compound  symmetry  case  method  remark  result
AgMg2AlTe4  I-42m, No. 121  hydrogen at an interstitial site (H_i)  an ML model of the study of a defect (r²SCAN+rVV10, against HSE06's band edges)  further charges may be stable  energy of formation of the defect with the Fermi energy at the gap centre, in the growth limit that favours it 1.8 eV
Tl4TeSe  Fddd, No. 70  -  ML-DFT-HSE06  -  ε_inf 14
Ti2InTe2  R-3m  -  ML-r²SCAN+rVV10  -  Drude plasma frequency 2.5 eV
Ba7RaAs4O2  Pnma, No. 62  -  ML-DFT-HSE06  without LO-TO splitting  highest phonon wavenumber at q = 0 (without LO–TO splitting) 350 1/cm
amorphous As63S37  -  -  ML-r²SCAN+rVV10  a learned potential made the glass  dens. 3.7 g/cc
amorphous Hf68P32 oxynitride with 49% N  -  -  ML-DFT-r2SCAN  a learned potential made the glass  dielectric constant κ (static) 18
amorphous La0.6Si0.22Al0.18O1.17N0.29  -  -  ML-DFT-r2SCAN  a learned potential made the glass  ΔE_form -3.0 eV atom⁻¹
Mn3Sn3As2P4O24  P-1, No. 2  -  ML-r²SCAN+U  -  mh* 11 m_0